Estimates, from a fitted model

For each compound: ML-estimated shear modulus μ [GPa]; ML-estimated enthalpy of formation [eV/at.]; ML-estimated bulk modulus [GPa]; ML-estimated Debye temperature [kelvins]; ML-estimated total thermal conductivity [W/(m K)]
KRbW2O8: 19, -2.2, 38, 231, 1.27
Ni3O: 65, -0.45, 180, 385, 24.2
AgScAs2O7: 36, -1.9, 80, 376, 2.35
K0.7Rb1.3Se: 7.1, -1.3, 17, 156, 1.52
CCe2Sn: 33, -0.64, 66, 227, 3.59
Ni(PO3)2 (space group No. 162): 64, -2.2, 100, 612, 7.0
Ba0.06Sr0.94: 5.7, -0.01, 12, 141, 18.7
V5Co: 62, -0.12, 180, 423, 29.4
Au3.3CoMg1.7: 41, -0.29, 120, 219, 32.4
SrTi2ZnO6: 80, -3.1, 160, 511, 2.36
HoCoS2.4Te0.6: 35, -1.3, 68, 270, 1.84
TiNb3Si8: 140, -0.56, 180, 683, 27.6
Ca2Si3: 37, -0.43, 62, 456, 16.1
S2Si0.49Ni0.375Zr0.125Bi0.01: 24, -0.74, 41, 322, 2.98
Ca6ZrMo2O14: 50, -3.0, 100, 469, 1.73
SrH4TeO6: 24, -1.6, 50, 357, 1.17
Mo5N4: 170, -0.43, 350, 596, 22.2
Ba0.92Ni4Sb8.28Sn3.72: 43, -0.32, 79, 264, 14.1
YAlCo2: 54, -0.40, 110, 370, 15.4
ZrC0.2S0.8 (space group No. 225): 77, -1.7, 150, 408, 20.8
CaGe2FeO6: 49, -2.2, 110, 447, 3.68
Ni3Se8: 36, -0.27, 71, 280, 9.4
CsLi2FeF6: 20, -3.0, 37, 321, 1.89
Al2Mn3Ge3O12: 80, -2.4, 170, 607, 3.92
Rh2GaC: 79, -0.31, 220, 356, 17.0
CaNiFeP2H3O10 (space group No. 15): 48, -2.1, 100, 542, 3.07
Ga0.752Ni0.048Co6.32Nb0.88: 79, -0.14, 190, 414, 20.5
CrSbO3: 70, -1.9, 110, 442, 3.18
Lu2GeO4: 55, -3.1, 120, 343, 2.88
CrF6: 7.7, -2.0, 11, 226, 1.57
Zr0.11Fe0.89Pt: 79, -0.36, 220, 301, 16.5
Dy0.8Eu0.2Ni4Al: 63, -0.50, 140, 368, 18.7